Machine-learning estimates for materials that may not exist (not first-principles results):

## C₉H₁₀ClNO₅S in P1̄
ML-r²SCAN+rVV10 shifted to the HSE06 gap results
refractive index at long wavelengths: 1.75

## Na2YAcS4 in P2/m
ML-r²SCAN+rVV10 shifted to the HSE06 gap results
refractive index at long wavelengths: 2.19

## Li2Ba2B10O17(OH)2 in C2
ML-r²SCAN shifted to the HSE06 gap results
refractive index at long wavelengths: 1.62

## Li₆VCl₈ Suzuki phase
ML-r²SCAN+U shifted to the HSE06 gap results
refractive index at long wavelengths: 1.70